Surrogate-model predictions

Compound; Symmetry; System; Theory; Remark; Result
bulk 2H-MoS2; -; Ga on Mo's site next to interstitial C; estimated HSE06; shallow levels aren't counted; ε(+1/-1) − E_V 0.15 eV
HfO2; Pca21; Ti at a Hf site beside In replacing a Hf atom; ML-predicted HSE06; shallow levels aren't counted; +1/0 thermodynamic level (from VBM) 0.6 eV
4H-SiC; -; first-neighbour pair formed by Cr at a site normally held by Si and P occupying one C site; surrogate HSE06; shallow levels aren't counted; +1/0 level relative to the VBM 1.79 eV
rock-salt MgO; -; Li_Mg-F_i pair; ML-estimated HSE06; shallow levels aren't counted; position of the +1/0 level above the VBM 0.22 eV
diamond cubic Si; -; Se on Si's site next to interstitial Co; surrogate HSE06; shallow levels aren't counted; (+1/0) level measured from the valence band maximum 1.02 eV
α-Al2O3; -; As at a site normally held by O adjacent to a single Cl atom replacing O; ML-HSE06; shallow levels aren't counted; (0/-2) level measured from the valence band maximum 7.9 eV
tetragonal rutile SnO2; -; Zr occupying one Sn site as a nearest neighbour of P occupying one Sn site; ML-HSE06; shallow levels aren't counted; position of the +2/+1 level above the VBM 0.2 eV
wurtzite ZnO; P63mc; nearest-neighbor pair of a germanium atom occupying a zinc site and barium on the zinc site; estimated HSE06; shallow levels aren't counted; transition level above valence band (+2/+1) 2.37 eV
bixbyite In2O3; Ia-3; Ti on In's site next to interstitial vanadium (V, which isn't a vacancy); ML-predicted HSE06; shallow levels aren't counted; (4+/3+) CTL above the VBM 1.75 eV
α-quartz SiO2; -; single Re atom replacing Si next to one Mg atom in place of a host Si atom; surrogate HSE06; shallow levels aren't counted; +1/0 level, VBM-referenced 2.1 eV
diamond; -; Be on the C sublattice and Mn at an interstitial site on neighbouring sites; ML-predicted HSE06; shallow levels aren't counted; E(0/-1) − E_VBM 3.23 eV
bulk 2H-WSe2; -; nearest-neighbour configuration of Ta occupying one W site and Al occupying one W site; ML-predicted HSE06; shallow levels aren't counted; E(-2/-3) − E_VBM 0.99 eV
zinc-blende GaAs; -; interstitial Ga atom and La substituting for Ga side by side; ML-estimated HSE06; shallow levels aren't counted; ε(+3/+1) − E_V 0.48 eV
monoclinic ZrO2; -; first-neighbour pair formed by Ge at a site normally held by Zr and the Cu interstitial; estimated HSE06; shallow levels aren't counted; energy of the +2/+1 transition above the valence band top 2.44 eV
zinc-blende ZnS; -; nearest-neighbor pair of Se substituting for S and N on the S site; ML-estimated HSE06; shallow levels aren't counted; 0/-1 level, VBM-referenced 0.56 eV
bixbyite Sc2O3; -; Na on Sc's site next to interstitial Mn; estimated HSE06; shallow levels aren't counted; ε(+1/0) above the valence band maximum 2.5 eV